Estimated by a model fitted to DFT

ML-estimated HSE06 gives the As_Si-Mn_i complex in diamond cubic Si a reaction energy gain for As_Si(+1) + Mn_i(+1) → As_Si–Mn_i(+2) of -0.3 eV. estimated HSE06 gives P on the Ga site paired with a vacancy on the N site in wurtzite GaN (remark: shallow levels aren't counted) a ε(+1/0) referenced to the valence band edge of 2.97 eV. ML-r2SCAN predicts that N on the Si site paired with a Si vacancy with charge 0 in SiC (4H) has a hopping barrier for long-range diffusion of 6.6 eV. estimated HSE06 gives Be on Ca's site next to interstitial Li in fluorite CaF2 a binding energy (positive if they attract) (Fermi level at mid-gap) of 0.71 eV. ML-HSE06 predicts that one Al atom in place of a host B atom and the Se_N substitutional defect side by side in cubic BN has a binding energy (positive if they attract) (Fermi level at mid-gap) of -0.52 eV. ML-HSE06 predicts that Fe_i, q = 0 in TiO2 (anatase) has an activation energy for migration of 0.81 eV. estimated r2SCAN predicts that vacancy-mediated Na_N (V_N partner) in TaN (P-6m2) (WC-type) has a migration barrier of 4.47 eV. surrogate HSE06 predicts that a single As atom replacing N paired with a single Al vacancy at nearest-neighbour distance in wurtzite AlN (remark: shallow levels aren't counted) has a 0/-1 level below the conduction band minimum of 2.94 eV. estimated HSE06 predicts that the S-on-W substitution directly beside the W vacancy in 2H-WS2 (P63/mmc) has a binding energy associated with S_W(0) + v_W(-2) → S_W–v_W(-2) of 0.72 eV. surrogate r2SCAN predicts that interstitial N atoms with charge -3 in AlAs (zinc-blende) has a hopping barrier for long-range diffusion of 1.61 eV. ML-HSE06 gives the Ge-on-Si substitution immediately neighbouring the Nb-on-Si substitution in β-Si3N4 (P63/m) a pair binding energy at total charge +1 of 0.02 eV. surrogate HSE06 predicts that the Bi_Si-Sn_Ge complex in zinc-blende SiGe (an ordered alloy) (remark: shallow levels aren't counted) has an energy of the +1/-1 transition above the valence band top of 1.04 eV. ML-estimated r2SCAN predicts that C migration by the interstitial mechanism in GeO2 (P42/mnm) (rutile, charge +4) has a diffusion barrier of 1.19 eV. surrogate HSE06 gives the Fe_Hf substitutional defect adjacent to a single Ca atom replacing Hf in polar orthorhombic HfO2 (Pca21) a complex binding energy for total charge 0 of 0.71 eV. estimated HSE06 predicts that a single Nb atom replacing Al next to Si substituting for Al in corundum (Al2O3) has a pair binding energy (Nb_Al(-1) + Si_Al(-1) → Nb_Al–Si_Al(-2)) of 1.17 eV. surrogate r2SCAN gives P_O with a neighbouring V_O, q = +1 in BeO (P63mc) (wurtzite) a migration barrier of 3.94 eV.